Estimates from a network trained on simulations for real and hypothetical materials (not simulated directly)

[ML-DFT-r2SCAN] Lu5Si3/β-Ga2O3(001): interfacial energy = -4.23 J/m^2